compound & functional & remark & interface separation energy [J m-2] \\
\hline
α-Pt2Si(100) on top of α-Bi2Ti4O11(100) & ML-r2SCAN+rVV10 & this method failed a lab check & 0.73 \\